hafnium triselenide (001) on top of calcium uranate (01-12)
functional: ML-r2SCAN+rVV10 with HSE06 band edges
E$_v$(HfSe$_3$) - E$_v$(CaUO$_4$): 1.3 eV

ML germanium selenide/HfSiS
functional: ML-r2SCAN+rVV10
rigid work of separation: 0.4 J m-2

neodymium(III) arsenate (I4$_1$/amd), As monovacancy
functional: ML-r2SCAN with HSE06 band edges
remark: further charges may be stable; 4f levels left out
ε(+/0) − E$_v$: 2.9 eV

La2NiAgHg (P4/nmm)
functional: ML-r2SCAN+rVV10
shear modulus μ: 17 GPa